Estimates, from a fitted model

For each compound: ML-estimated coefficient of thermal expansion [ppm/K]; ML-estimated enthalpy of formation [eV atom⁻¹]; ML-estimated elastic modulus [GPa]
Ca$_{0.99}$Fe$_{0.01}$O, 12.8 -3.3 190
Hf$_{3}$Sr$_{3}$BrCl$_{19}$, 21.2 -2.3 24
Ni$_{0.7}$Pd$_{0.3}$, 13.3 -0.03 180
CuNiO$_{2}$, 10.4 -1.0 160
KCrI$_{2}$O$_{7}$ (space group P2$_{1}$/c, #14), 25.7 -1.1 47
Mn$_{2.85}$V$_{0.15}$RhN$_{0.75}$, 11.7 -0.38 210
VSnS, 13.9 -0.68 110
F6PtSn, 21.7 -2.0 42
CuTiS2, 13.4 -1.1 100
Y$_{2.95}$Sr$_{0.05}$GaO$_{6}$, 10.3 -3.5 180
Sc$_{2}$Ge$_{2}$O$_{7}$ (scandium pyrogermanate), 3.9 -2.9 190
In$_{6}$Sn$_{0.04}$Te$_{10}$Pb$_{0.96}$, 13.8 -0.40 33
Sr$_{0.98}$Ba$_{0.02}$Al$_{2}$Si$_{2}$O$_{8}$, 6.1 -3.4 110
Cd$_{1.45}$In$_{1.09}$Sc$_{0.01}$Sn$_{0.45}$O$_{4}$, 9.3 -1.7 140
C(WO$_{4}$)$_{2}$, 9.3 -1.9 90
BeSeO4, 17.0 -1.5 67